Calculated results with some random noise added

Calculations on a C substitutional on O adjacent to a Lu substitutional on Hf in monoclinic HfO₂ (P2₁/c, no. 14) with approximate HSE06 yield a binding energy for C_O[4+] + Lu_Hf[−] -> (C_O–Lu_Hf)[3+] (energy released on pairing) of 1.21 eV.
With approximate HSE06, we obtain for a W substitutional on Hf adjacent to the H interstitial in hafnium zirconium oxide HfZrO₄ (Pc, no. 7) (chemically ordered alloy) a binding energy for W_Hf[−] + Hᵢ[−] -> (W_Hf–Hᵢ)[2−] (energy released on pairing) of 0.72 eV.